Estimated by a model fitted to DFT

Crystal & Theory & Remark & Work of separation [J/m²] \\
\hline
Fm-3m Au(111) on Cmcm Zr3AlN(010) & estimated r2SCAN+rVV10 & - & 4 \\
LuMg (111) on a CaCd2Sb2 (0001) substrate & estimated r2SCAN+rVV10 & this method failed a lab check: work of separation & 2.2 \\
LaH2 (111) on a Zr5Te6 (11-20) substrate & estimated r2SCAN+rVV10 & - & 1.4 \\
TiSb2 (101) on a Nb2AlC (0001) substrate & estimated r2SCAN+rVV10 & - & 3.5 \\
Cu3Au (110) on an AgInTe2 (110) substrate & estimated r2SCAN+rVV10 & this method failed a lab check: work of separation & 1.5 \\
Nb3B4 (001) on a Hf5Si3 (10-10) substrate & estimated r2SCAN+rVV10 & - & 4.5 \\
MgGeP2 (110) on a SiGe (110) substrate & estimated r2SCAN+rVV10 & - & 2.3 \\
Hf5Ge3 (10-10) on a NbIr (100) substrate & estimated r2SCAN+rVV10 & - & 5.2 \\
TiC (100) on a Ni2In3 (01-11) substrate & estimated r2SCAN+rVV10 & - & 2.4 \\
Fm-3m HoTe(100) on P6/mmm TiB2(10-12) & estimated r2SCAN+rVV10 & - & 2.2 \\
cubic GaN (110) on a RbSmSe2 (0001) substrate & estimated r2SCAN+rVV10 & - & 0.4 \\
Cu2CdSiTe4 (001) on a LaOCl (001) substrate & estimated r2SCAN+rVV10 & - & 0.2 \\